Estimates, from a fitted model

# ML-estimated bandgap [electronvolts]; ML-estimated formation enthalpy [eV/atom]; ML-estimated thermal conductivity k [W/(m K)]; ML-estimated volume per atom [Å³/atom]
LiIn0.4Ga1.6CuS4 = 2.70, -0.96, 2.94, 19.81
HfS2Cl12 = 3.40, -0.87, 0.97, 28.1
Sn0.7Ca0.3S = 1.27, -1.04, 0.98, 24.1
Ba2GdIn0.9Ga0.1Se5 = 2.25, -1.83, 0.73, 29.5
Ca2TiZrN4 = 1.75, -1.62, 4.52, 13.69
K2Ga3AgSe6 = 1.94, -0.91, 0.71, 27.3
TlPb1.9Eu0.1Br5 = 3.19, -1.02, 0.326, 31.4
La0.9Ni0.1Se2 = 0.83, -1.78, 1.47, 25.8
LiDyAlPSe6 = 2.20, -1.08, 0.87, 24.0
Tl3Zr0.9Hf0.1Se4 = 1.24, -0.81, 0.325, 28.7
Si0.6Zr0.4S2 = 2.47, -1.21, 3.25, 22.7
BaMg2AlN3 = 2.96, -1.07, 2.81, 14.05
Al2Se2O7 = 5.40, -2.05, 3.15, 12.72
Tl4SnSe3 = 0.35, -0.37, 0.51, 28.8
B0.64In0.13La0.1035Pr0.1265N = 3.08, -1.17, 3.61, 11.40
TlPbI2.4F0.6 = 2.33, -0.89, 0.283, 36.0